# Estimates from a network trained on simulations for possibly hypothetical materials (not calculations)

Calculations on MgB4ON4 in P3m1 with ML-r2SCAN+rVV10 shifted to the HSE06 gap yield an efficiency of an ideal solar cell 0.5 μm thick by direct absorption of 0.0 %.
With ML-r2SCAN+rVV10 shifted to the HSE06 gap, we obtain for As10H16ClBr3O3 in P-1 an efficiency of an ideal solar cell 0.5 μm thick by direct absorption of 1.3 %.
Calculations on Bi3SbF6 in Pbcm with ML-r2SCAN shifted to the HSE06 gap yield an efficiency of an ideal solar cell 0.5 μm thick by direct absorption of 14.0 %.
With ML-r2SCAN shifted to the HSE06 gap, we obtain for Sr2Bi3U4O18 in Pmn2_1 an efficiency of an ideal solar cell 0.5 μm thick by direct absorption of 2.1 %.
With ML-r2SCAN shifted to the HSE06 gap, we obtain for SrMgCu4O4 in Fddd an efficiency of an ideal solar cell 0.5 μm thick by direct absorption of 9.3 %.
Calculations on Mg2AuIrO6 in P2_1/c with ML-r2SCAN shifted to the HSE06 gap yield an efficiency of an ideal solar cell 0.5 μm thick by direct absorption of 29.9 %.
With ML-r2SCAN+rVV10 shifted to the HSE06 gap, we obtain for Be2Tl2TeAuSe4 in P-1 an efficiency of an ideal solar cell 0.5 μm thick by direct absorption of 21.8 %.
Calculations on K2PdIrF8 in P-1 with ML-r2SCAN shifted to the HSE06 gap yield an efficiency of an ideal solar cell 0.5 μm thick by direct absorption of 7.6 %.
Calculations on C15H10ClFN2Se in P-1 with ML-r2SCAN+rVV10 shifted to the HSE06 gap yield an efficiency of an ideal solar cell 0.5 μm thick by direct absorption of 4.4 %.
With ML-r2SCAN+U shifted to the HSE06 gap, we obtain for CsGeF3 in Pm-3m an efficiency of an ideal solar cell 0.5 μm thick by direct absorption of 5.8 %.
Calculations on Ca6Bi2SbN in P2_1/c with ML-r2SCAN shifted to the HSE06 gap + spin-orbit coupling yield an efficiency of an ideal solar cell 0.5 μm thick by direct absorption of 23.4 %.
Calculations on SrCeO2Br in Cmc21 with ML-r2SCAN shifted to the HSE06 gap yield an efficiency of an ideal solar cell 0.5 μm thick by direct absorption of 3.3 %.
Calculations on Ca5Si3Ge2F30 in P-31c with ML-r2SCAN shifted to the HSE06 gap yield an efficiency of an ideal solar cell 0.5 μm thick by direct absorption of 0.0 %.
Calculations on Ba4(CN2)N2 in Pnma with ML-r2SCAN shifted to the HSE06 gap yield an efficiency of an ideal solar cell 0.5 μm thick by direct absorption of 14.4 %.
With ML-r2SCAN+U shifted to the HSE06 gap, we obtain for MnSnSbO5 in C2/c an efficiency of an ideal solar cell 0.5 μm thick by direct absorption of 15.3 %.
With ML-r2SCAN shifted to the HSE06 gap, we obtain for Ni3NpHf2O9 in P-3m1 an efficiency of an ideal solar cell 0.5 μm thick by direct absorption of 0.7 %.
With ML-r2SCAN shifted to the HSE06 gap, we obtain for Ca3PbSe4 in P2/c an efficiency of an ideal solar cell 0.5 μm thick by direct absorption of 3.6 %.
With ML-r2SCAN+rVV10 shifted to the HSE06 gap, we obtain for K3La3Ge3BSe9 in P21 an efficiency of an ideal solar cell 0.5 μm thick by direct absorption of 21.3 %.
Calculations on Cs3K2GaMo4O16 in I-42d with ML-r2SCAN shifted to the HSE06 gap yield an efficiency of an ideal solar cell 0.5 μm thick by direct absorption of 0.0 %.
Calculations on Mg2MnNi3O6 in Pnma with ML-r2SCAN+U shifted to the HSE06 gap yield an efficiency of an ideal solar cell 0.5 μm thick by direct absorption of 0.7 %.
Calculations on Hg3SnO2F6 in P-3m1 with ML-r2SCAN+rVV10 shifted to the HSE06 gap yield an efficiency of an ideal solar cell 0.5 μm thick by direct absorption of 0.3 %.
Calculations on NbH4VP2Se7 in P2_1/c with ML-r2SCAN+U shifted to the HSE06 gap yield an efficiency of an ideal solar cell 0.5 μm thick by direct absorption of 24.9 %.
With ML-r2SCAN+U shifted to the HSE06 gap, we obtain for Ba3CoO5 in I4/mcm an efficiency of an ideal solar cell 0.5 μm thick by direct absorption of 18.6 %.
Calculations on Sr10Zn3Hg3Po2Te14 in P1 with ML-r2SCAN+rVV10 shifted to the HSE06 gap yield an efficiency of an ideal solar cell 0.5 μm thick by direct absorption of 25.4 %.